These calculated values have been blurred a little, so none is exact

approximate HSE06 predicts that Ca occupying one Hf site paired with the Sr-on-Hf substitution at nearest-neighbour distance in m-HfO2 (remark: the host may rearrange around Ca_Hf–Sr_Hf(-2)) has a ε(-2/-4) referenced to the valence band edge of 2.14 eV.